{"formula": "BaY2PtO5", "sg": "No. 127", "case": "absolute temperature 300 K", "xc": "ML-r2SCAN", "isotopically pure lattice thermal conductivity [W/(m K)]": 3.21}
{"formula": "S-doped Cu at 400 K", "xc": "ML-r2SCAN", "intergranular segregation free energy [eV]": -1.04}
{"formula": "Y2Si2O7", "sg": "P21/c", "case": "interstitial As", "xc": "an ML model of the study of a defect (r2SCAN, against HSE06's band edges)", "remark": "further charges may be stable", "mid-gap defect formation energy in the most favourable chemical-potential limit [eV]": 4.35}
{"formula": "ScGd2CrO6", "sg": "R3", "xc": "ML-r2SCAN+U", "formation enthalpy [eV per atom]": -3.48}
{"formula": "SrCa2Cd2S5", "sg": "R3m", "xc": "ML-r2SCAN+rVV10", "formation enthalpy [eV per atom]": -1.78}
{"formula": "Co2Si on top of diamond (110)", "xc": "ML-r2SCAN with HSE06 band edges", "remark": "this method failed a lab check", "E_c − E_F at the interface [eV]": 4.29}
{"formula": "SnSe monolayer/ZrSiS", "xc": "ML-r2SCAN+rVV10 with HSE06 band edges", "remark": "this method failed a lab check", "E_c − E_F at the interface [eV]": 1.33}
{"formula": "TiCo4Al3", "sg": "No. 139", "xc": "ML-r2SCAN", "intraband plasma frequency [eV]": 3.75}